Neural-network predictions for known or invented materials.

ML-DFT (r2SCAN) predicts that the Ni3Cr/amorphous HfO2 interface, with 7 O/nm² at the interface (remark: a learned potential made the glass; this method failed a lab check) has an effective work function of 5.18 eV.

ML-r²SCAN with HSE06's shift predicts that amorphous Si0.51Al0.49O0.896N0.573 (remark: a learned potential made the glass; this method failed a lab check) has a predicted Tauc gap of 5.22 eV.

ML-DFT (r2SCAN) gives the (001) surface of BiAlB2O6 (space group C2/c) a surface energy of 0.63 J/m².

ML-hybrid DFT (HSE06) predicts that the (010) facet of HfS3 (hafnium trisulfide) (space group Cmcm, No. 63) (from the bulk band edges) has an ionization energy of 6.41 eV.

ML-r²SCAN+U predicts that a neutral O vacancy in Cs2V9Zn3Mo4O34 (space group C2) (O-rich) has a formation energy of 3.43 eV.

ML-r²SCAN+rVV10 with HSE06 band edges predicts that a film of tetragonal LaOCl(001) on cubic MnSe(100) has a valence offset (film less substrate) of -3.42 eV.

ML-r²SCAN+U+rVV10 predicts that the CuSrCl3 (01-12) surface (space group R-3, No. 148) has an ionization energy of 5.31 eV.

ML-r²SCAN+rVV10 with HSE06 band edges gives a film of rhombohedral Al2O3(0001) on cubic BP(110) a valence offset (film less substrate) of -2.14 eV.

ML-r²SCAN+rVV10 with HSE06 band edges predicts that a trigonal Ta2C(10-10) contact on rhombohedral MgCN2(01-12) (remark: this method failed a lab check) has an electron barrier of 1.81 eV.

ML-r²SCAN+rVV10 gives the (100) surface of Tm(OH)2Br (space group P21/m) (from the bulk band edges) (remark: 4f levels left out) an ionization energy of 7.01 eV.

ML-r²SCAN+rVV10 predicts that hexagonal KSnAs(10-10) with a hexagonal TaSi2(10-10) overlayer (remark: this method failed a lab check) has a work of separation of 1.41 J/m².

ML-DFT (r2SCAN) gives SrMn2Ga2C (space group P4/mmm, No. 123) a bulk modulus of 82 GPa.

ML-DFT (r2SCAN) gives Sc2Ni3W5 (space group Ibam, No. 72) a predicted band gap of 0.00 eV.

ML-r²SCAN with HSE06's shift gives amorphous 76.6Y2O3–19.8GeO2–3.6La2O3 (mol%) (remark: a learned potential made the glass; this method failed a lab check) a predicted Tauc gap of 5.08 eV.

ML-r²SCAN+rVV10 predicts that a film of Fe(110) on rock salt-structured KCl(001) (remark: this method failed a lab check) has a work of separation of 0.45 J/m².

ML-DFT (r2SCAN) gives YInS2 (space group R-3m) (remark: without LO-TO splitting) a highest zone-center phonon of 280 cm⁻¹.

ML-r²SCAN with hybrid band edges gives 4H-SiC covered by amorphous MgO (remark: a learned potential made the glass; this method failed a lab check) an electron barrier of -0.20 eV.

ML-DFT (r2SCAN) predicts that the neutral Ir vacancy (V_Ir) in Sc5Cu8Si12Ir30 (space group P-6m2, No. 187) (Ir-rich) has a formation energy of 0.27 eV.

ML-DFT (r2SCAN) gives LiMgTa2NO5F4 (space group P1, No. 1) a formation energy of -2.79 eV per atom.

ML-DFT (r2SCAN) gives amorphous Co75Fe13Y5B7 (remark: a learned potential made the glass) a formation energy of 0.05 eV/atom.

ML-r²SCAN+rVV10 predicts that RbBeScTe3 (space group Cmcm, No. 63) has an electron effective mass of 0.70 electron masses.

ML-r²SCAN+rVV10 with HSE06 band edges gives a tetragonal Mn2Au(110) contact on tetragonal AgLaOS(001) (remark: this method failed a lab check) an electron barrier of 1.45 eV.

ML-r²SCAN+U gives the ScGaB2O6 (010) surface (space group C2/c, No. 15) a surface energy of 0.96 J/m².

ML-r²SCAN+rVV10 predicts that amorphous 70.6ZnO–9.4In2O3–8.2Ga2O3–11.8SnO2 (mol%) (remark: a learned potential made the glass) has a formation energy of -1.69 eV/atom.